Approximate values from a learned model for materials that may not exist

With ML-r2SCAN+rVV10 with HSE06 band edges, we obtain for Bi₂Ru₂O₇(111) on Ag₃AsS₄(010) (remark: this method failed a lab check) an n-type Schottky barrier height of 0.3 eV. With ML-r2SCAN+rVV10 with HSE06 band edges, we obtain for F-43m CdSe(110) on R3m BaTiO3(11-20) a valence-band edge of CdSe above that of BaTiO₃ of 1.8 eV. Calculations on orthorhombic ZrMoGa₃ (Cmme) with ML-DFT-r2SCAN yield an estimated band gap of 0.0 eV. With ML-r2SCAN+rVV10 with HSE06 band edges, we obtain for In(101) on MgCN₂(01-12), fit 2 (remark: this method failed a lab check) an n-type Schottky barrier height of 2.4 eV. With ML-DFT-r2SCAN, we obtain for Al7LaN8 (Cm) an αV/3 at 300 K of 4 ppm/K. With an ML model of a dielectric-dependent hybrid + SOC, we obtain for β-In0.25Ga1.75O3/β-Al1.25In0.5Ga0.25O3 on β-Al0.75Ga1.25O3(010) (remark: this method failed a lab check) a conduction-band edge of β-Al₁.₂₅In₀.₅Ga₀.₂₅O₃ above that of β-In₀.₂₅Ga₁.₇₅O₃ of 0.6 eV. Calculations on amorphous Ge₄₂Se₃₄Te₁₁As₈Sb₅ with ML-r2SCAN+D3 (remark: a learned potential made the glass) yield a ΔEf of 0.0 eV/atom. Calculations on Y vacancy in LuYO2(O2) (Cm) with ML-DFT-HSE06 (remark: further charges may be stable) yield an acceptor ionization energy (0/-) of 1.4 eV. Calculations on tetragonal HfCo₅Ge₂ (I4₁/amd) with ML-DFT-r2SCAN yield a ΔEf of -0.2 eV/atom. With ML-DFT-r2SCAN, we obtain for orthorhombic K₂MgO₂ (Ibam) a static dielectric constant κ of 9. Calculations on ML GaTe on a NbSe₂ electrode with ML-r2SCAN+rVV10 with HSE06 band edges (remark: this method failed a lab check) yield an n-type Schottky barrier height of 1.7 eV. With ML-r2SCAN+rVV10 with HSE06 band edges, we obtain for La(111) in contact with TiO₂(100) (rutile type) an n-type Schottky barrier height of 0.3 eV.